These calculated values have been blurred a little, so none is exact

crystal  case  functional  binding energy of the pair in charge state -3 [eV]
monoclinic HfO2  Mg in place of one Hf atom paired with a H_i interstitial  approximate HSE06  -0.17